Surrogate-model predictions

According to ML-predicted r2SCAN+rVV10, FePt(101)/NbSe3(10-1) has an ideal work of separation of 1 J/m^2.
At the ML-predicted r2SCAN+rVV10 level, ZrRu(100)/ZrW2(100) shows an ideal work of separation of 5.2 J/m^2.
According to ML-predicted r2SCAN+rVV10, R-3m RbDyO2(10-14) on I-42d SiO2(110) has an ideal work of separation of 2.1 J/m^2.
According to ML-predicted r2SCAN+rVV10, LaH2(111)/Si(111) (remark: this method failed a lab check: work of separation) has an ideal work of separation of 2.8 J/m^2.